Compound, Symmetry, Theory, Result
SrAuIn3, "I4mm, #107", ML-DFT (r2SCAN), unscreened plasma frequency 5.65 eV
HfAlNiRu2Pt3, "Cmmm, #65", ML-DFT (r2SCAN), unscreened plasma frequency 3.84 eV
SrLaRh2N2, "P-4m2, #115", ML-DFT (r2SCAN), unscreened plasma frequency 4.87 eV
Cr4Mo6Ir5Rh25, I-4, ML-DFT (r2SCAN), unscreened plasma frequency 3.36 eV
NbPd3, "Pmmn, #59", "ML-r²SCAN, from the Fermi surface", average unscreened plasma frequency 3.74 eV
Ca6La4In5Ag2Sn3, "C2/m, #12", ML-DFT (r2SCAN), unscreened plasma frequency 1.76 eV
Y3Ni4Ga4, Immm, ML-DFT (r2SCAN), unscreened plasma frequency 3.76 eV
CaMgGe2, "Pnma, #62", ML-DFT (r2SCAN), unscreened plasma frequency 2.58 eV